Please note that all values here are machine-learned estimates of the indicated method's results, not actual calculations or measurements. Some random noise has been added.

The surrogate r²SCAN data give the relaxed separation work for Co(0001) on B-type pentoxide-structured Ta2O5(100) with boron at a dose of 1.1e15 cm^-2 where the two meet (remark: not checked against measurements) as 1.3 J/m^2.
Surrogate r²SCAN | rhombohedral oxyfluoride-structured YOF(0001) coated with V(110), with 2.0e14 hydrogen atoms per square centimetre at the boundary (remark: not checked against measurements) | relaxed interfacial work of separation | 0.5 J/m^2
System: rutile-structured SnO2(110) coated with Ti(0001), with fluorine at 1/2 monolayer coverage at the boundary (remark: not checked against measurements); functional: surrogate r²SCAN; work of separation after relaxation: 4.75 J/m^2.
Surrogate r2SCAN+rVV10 predicts the relaxed work of adhesion for Al3Sc(111)/TiSi2(111) (C54 type) with 0.35 ML of sulfur between film and substrate (remark: this method has passed no lab check, and failed one on pairs that react) to be 0.9 J/m^2.
The relaxed adhesion energy (work per area to split the interface, minimized over which surface keeps the impurity) obtained with surrogate r²SCAN for Ir(111) on B-terminated aluminium diboride-structured VB2(0001) with 7.4e14 nitrogen atoms per square centimetre trapped beneath the film (remark: not checked against measurements) is 1.09 J/m^2.
For Ru(0001)/MnP-structured IrSi(011) with nitrogen impurities at 8.3e14 cm⁻² between film and substrate (remark: not checked against measurements), the surrogate r²SCAN impurity-modified work of separation is 1.9 J/m^2.
Result for TiN(001) on FeB-structured HfSi(111) with 0.41 ML of oxygen where the two meet (remark: this method has passed no lab check, and failed one on pairs that react), surrogate r2SCAN+rVV10 level, relaxed work of adhesion: 1.35 J/m^2.
For the relaxed work of separation (impurity left on the energetically preferred surface) for a film of Al(111) on TiSi-terminated Mn5Si3-structured Ti5Si3(0001) with 6.3e14 silicon atoms per square centimetre at the interface (remark: this method has passed no lab check, and failed one on pairs that react), the surrogate r2SCAN+rVV10 value is 1.9 J/m^2.
The surrogate r2SCAN+rVV10 work of separation (relaxed separated slabs minus the joined interface, per unit area, with the impurity on its preferred side) for Ce(001) in contact with C40-structured TaSi2(10-11) across an interface containing 1.50 ML of hydrogen (remark: this method has passed no lab check, and failed one on pairs that react) is 2.7 J/m^2.
For the relaxed separation work (lower of the values for leaving the impurity on the film or on the substrate) of the Rh(111)/TiO2(101) (rutile type) stack with sulfur at 10.0 atoms per nm² between the layers (remark: this method failed a lab check: a work of adhesion's change between two substrates), surrogate r2SCAN+rVV10 yields 0.4 J/m^2.
Note on an overlayer of Nb(110) on TiAl-terminated antiperovskite-structured Ti3AlN(111) with titanium at 8.0 atoms per nm² at the buried interface (remark: this method has passed no lab check, and failed one on pairs that react): work of separation (relaxed separated slabs minus the joined interface, per unit area, with the impurity on its preferred side) with surrogate r2SCAN+rVV10 is about 3.6 J/m^2.
Note on a film of In(101) on Al-terminated 211 MAX-structured Ta2AlC(0001) with 1.3e15 atoms/cm² of boron at the interface (remark: not checked against measurements): relaxed separation work (lower of the values for leaving the impurity on the film or on the substrate) with surrogate r²SCAN is 0.78 J/m^2.
